ML estimates for possibly hypothetical materials.

When V2SnSe6 (space group #162) is calculated with ML-HSE06, the predicted band gap is 0.00 eV.
We ran ML-r2SCAN with HSE06 band edges on O-site Cl (Cl_O) in scandium arsenate (space group #141) (at the allowed chemical potentials that minimize its formation energy) (remark: further charges may be stable) and found that its formation energy with Fermi level in mid gap is 2.68 eV.
We ran an ML model of a dielectric-dependent hybrid + SOC on SrHf0.5Sn0.5O3/PbSnO3 on SrHf0.5Sn0.5O3(001) (remark: this method failed a lab check) and found that its electron barrier from the first layer into the second is -2.55 eV.
When pentahydroborite (CaB2O(OH)6·2H2O) is calculated with ML-r²SCAN, the mean lattice thermal conductivity with one isotope of each element at 300 K by the Boltzmann equation in r2SCAN is 2.66 W/(m K).
We ran ML-r²SCAN on a crystalline osmium electrode on a-HfSiO4 (remark: a learned potential made the glass; this method failed a lab check) and found that its effective work function is 4.95 eV.
We ran ML-r²SCAN on Tc3Rh3Au8 (space group I4/mmm) and found that its predicted band gap is 0.00 eV.
We ran ML-HSE06 + SOC on the Hg0.125Zn0.4375Cd0.4375S0.4375Te0.5625/zinc selenide interface, strained to ZnTe (001) (remark: this method failed a lab check) and found that its electron barrier from the first layer into the second is 0.18 eV.
When the GeSn (12.5% Sn)/SiGe (96.875% Ge) interface, strained to Si (001) is calculated with ML-HSE06 + SOC (remark: this method failed a lab check), the hole barrier from the first layer into the second is 0.30 eV.
When Ca/Sb site exchange in Ca3Sb2O (space group #63) (charge: 0) is calculated with ML-r²SCAN, the energy to exchange two nearby atoms is 3.80 eV.
We ran ML-r2SCAN+rVV10 on Nb2Ca12Ba3Rb2Se19 (space group #2) and found that its hole mass is 8.6 m_e.
When the gallium antimonide/In0.5Al0.5As0.875Sb0.125 interface, strained to InAs (001) is calculated with ML-HSE06 + SOC (remark: this method failed a lab check), the hole barrier from the first layer into the second is 0.63 eV.
We ran ML-r2SCAN+rVV10 on hexagonal gallium nitride (10-10) covered by silicon diselenide (110) (remark: this method failed a lab check) and found that its work of separation is 0.36 J/m².